README: all listed values are machine-learned estimates of what the stated method would give and should not be cited as calculations or measurements. Some random noise has been added.

The interface segregation energy (referenced to the dopant inside the semiconductor, negative if the best interface site attracts it) for a single Ni interstitial at the junction of VB and Ge(001) (remark: an idealized interface), according to surrogate r2SCAN, is -1.99 eV.
For a pair of adjacent defects in HfSiO4 (I41/amd) comprising Na substituting for Si and Te substituting for O, surrogate HSE06 gives the pair binding strength (energy by which the neutral pair lies below its separate neutral constituents) as about 6.9 eV.
The surrogate r2SCAN+rVV10 prediction for the interfacial work of separation of Hf-ended aluminium diboride-type HfB2(0001) coated with La(111), with 3.9 S atoms per square nanometre at the boundary (remark: this method has passed no lab check, and failed one on pairs that react) is 2.3 J/m2.
Within surrogate r2SCAN, the segregation energy per atom (most stable interface position minus a position inside the semiconductor) for an extra Co atom between lattice sites where ErS meets Si(111) (remark: an idealized interface) comes to -1.24 eV.
Result for the Sn-on-Si substitution placed at the SrSi-on-Si(110) interface (remark: an idealized interface), surrogate r2SCAN level, best-site segregation energy: -0.54 eV.
For the total binding energy (energy released on assembling the neutral cluster from isolated neutral defects) of a complex of one vacancy and two Te and one Zn on adjoining lattice sites in Ge, surrogate HSE06 yields 6.1 eV.
We report the surrogate HSE06 pair stabilization energy (energy saved by combining two neutral defects into a neutral complex) for a single F atom replacing O paired with O at an interstitial site at nearest-neighbour distance in Hf0.5Zr0.5O2 in hafnia's polar orthorhombic form, with Hf and Zr in alternate (001) planes as 3.6 eV.
If surrogate r2SCAN is used for the Mo(110)-on-β-gallia-type Ga2O3(100) interface carrying Cl at a coverage of 0.20 ML (remark: not checked against measurements), the resulting relaxed separation work is 0.0 J/m².
With exchange and correlation described by surrogate HSE06, the defect binding energy (pair and separate parts all uncharged, positive means bound) for InGaZnO4 in which a single Ga vacancy has captured an interstitial Au atom is about 5.54 eV.
Surrogate HSE06 | the nearest-neighbour configuration of Pt at an interstitial site and Cu on the Si sublattice in orthorhombic Si2N2O | pair binding strength (energy by which the neutral pair lies below its separate neutral constituents) | 4.9 eV
The neutral-pair binding energy for Br substituting for O and S on the O sublattice on neighbouring sites in GeO2 (P42/mnm), according to surrogate HSE06, is -0.1 eV.
The value we adopt for the surrogate r2SCAN energy of segregation (dopant at the optimal interface site minus dopant in the semiconductor) of Ge on the Si sublattice sitting between the Cu2As film and the Si(001) surface (remark: an idealized interface) is 0.2 eV.
When Zr at a site normally held by Ge and a single Mg atom replacing Ge side by side in SiGe (F-43m) is treated with surrogate HSE06, the pair binding strength (energy by which the neutral pair lies below its separate neutral constituents) is 1.1 eV.
With exchange and correlation described by surrogate r2SCAN, the segregation energy (energy change on moving the dopant from inside the semiconductor to its most stable interface site) for a single B atom replacing Si located at the Si(110)/YZn boundary (remark: an idealized interface) is -1.6 eV.
Here the interstitial binding energy (relative to the existing neutral cluster and a distant neutral interstitial, positive if bound) for interstitial Ru attached to a vacancy decorated with three Ga on adjacent substitutional sites in silicon is given by surrogate HSE06 as 2.3 eV.
For a system consisting of monolayer MoSe2 containing one O atom adsorbed on the sheet and an added N atom on top of the layer as nearest neighbours, the surrogate HSE06 neutral-pair binding energy is 2.1 eV.
Result for the Te-on-Si substitution at the buried interface of Hf2Au-covered SiGe(110) (remark: an idealized interface), surrogate r2SCAN level, bulk-to-interface transfer energy (dopant energy at the best interface site minus that in the semiconductor): -2.60 eV.
Surrogate HSE06 predicts the neutral-pair binding energy (positive when the pair is more stable than its separate neutral parts) for Si occupying one O site next to Ni substituting for Al in Al2O3 (C2/m) to be 3.4 eV.
